Machine-learning estimates, not calculations

- cubic AlAs, substitutional Na on the Al sublattice paired with an extra, interstitial Be atom: ML-estimated HSE06 (remark: shallow levels aren't counted) ε(+1/0) measured down from the conduction band edge 2.02 eV